Estimates, from a fitted model

# ML-estimated melting point T_m [K]; ML-estimated Debye temperature [K]; ML-estimated bulk modulus [gigapascals]
PAuSe2I10: 432, 100, 10.5
LaSnAu2: 1408, 150, 86